Approximate values: calculated results with some random noise added.

Question: For Pnma Ca2Si(001) on Fm-3m MnS(100), what is the valence-band edge of Ca₂Si above that of MnS in approximate r2SCAN+rVV10 with HSE06 band edges? Answer: 2.2 eV.
[approximate r2SCAN+rVV10 with HSE06 band edges] The valence-band edge of BaMg₂As₂ above that of ZnO for a trigonal BaMg₂As₂(0001)/hexagonal ZnO(11-20) stack is about 1.42 eV.
According to approximate r2SCAN+rVV10 with HSE06 band edges, the valence-band edge of Ca₂SiO₄ above that of NaErS₂ for Pnma Ca2SiO4(100) on R-3m NaErS2(0001) (remark: 4f levels left out) equals about -1.6 eV.
As for a tetragonal SrCu₂O₂(101)/tetragonal CuBSe₂(101) stack, the valence-band edge of SrCu₂O₂ above that of CuBSe₂ with approximate r2SCAN+rVV10 with HSE06 band edges comes out at about -0.71 eV.
At the approximate r2SCAN+rVV10 with HSE06 band edges level, the valence-band edge of RbO above that of SrZnO₂ for an orthorhombic RbO(001)/orthorhombic SrZnO₂(001) stack is about 2.59 eV.
Checked the approximate r2SCAN+rVV10 with HSE06 band edges valence-band edge of Cu₂ZnSiS₄ above that of AgAlTe₂ for Pmn21 Cu2ZnSiS4(010) on I-42d AgAlTe2(103) and got about -0.1 eV.
The short answer is that the approximate r2SCAN+rVV10 with HSE06 band edges valence-band edge of NdOCl above that of TeO₂ for a tetragonal NdOCl(001)/tetragonal TeO₂(100) stack (remark: 4f levels left out) is about -1.6 eV.
Entry for a monoclinic LaVO₄(001)/monoclinic PbTi₃O₇(001) stack: approximate r2SCAN+rVV10 with HSE06 band edges valence-band edge of LaVO₄ above that of PbTi₃O₇ = -2.3 eV.
For a tetragonal Ba₃In₂O₆(001)/tetragonal BaHBr(001) stack, approximate r2SCAN+rVV10 with HSE06 band edges gives the valence-band edge of Ba₃In₂O₆ above that of BaHBr as 1.44 eV.
